Surrogate-model predictions for materials that may not exist (not simulated directly)

Sc3LiMg8 [P3m1, No. 156]
functional: ML-r2SCAN meta-GGA
unscreened plasma frequency: 3.4 eV

La5InS8 [I-4, No. 82]
functional: ML-r2SCAN+rVV10
effective mass of a hole (m*h): 0.9 m_0